A machine-learned model estimated all of the following values to approximate the stated functional; they are not calculations or measurements. Some random noise has been added.

The predicted segregation energy (final minus initial energy as the dopant leaves the semiconductor interior for the best interface site) for interstitial Al sitting between the LaZn film and the Si(001) surface (remark: an idealized interface), using ML-estimated r2SCAN, is about -3.2 eV.
The interface segregation energy (referenced to the dopant inside the semiconductor, negative if the best interface site attracts it) that ML-estimated r2SCAN assigns to the W_i defect in the interfacial region of ScNiGa2 (relaxed from COD 1522446)/Si(001) (remark: an idealized interface) is -2.3 eV.
Based on ML-estimated r2SCAN, the bulk-to-interface transfer energy (dopant energy at the best interface site minus that in the semiconductor) for H at an interstitial site at the interface that Si(111) forms with Yb (remark: an idealized interface) is estimated at -1.57 eV.
For the segregation energy of interstitial F at the boundary between Ge(001) and a film of PdIn (remark: an idealized interface), ML-estimated r2SCAN yields -0.77 eV.
The value we adopt for the ML-estimated r2SCAN interface segregation energy (referenced to the dopant inside the semiconductor, negative if the best interface site attracts it) of one N atom in an interstitial position at the interface of ReSi on Si(111) (remark: an idealized interface) is about -1.19 eV.
This section concerns the TaGe2/Ge(110) interface with the As-on-Ge substitution (remark: an idealized interface), whose energy of segregation (dopant at the optimal interface site minus dopant in the semiconductor) in ML-estimated r2SCAN is -1.4 eV.
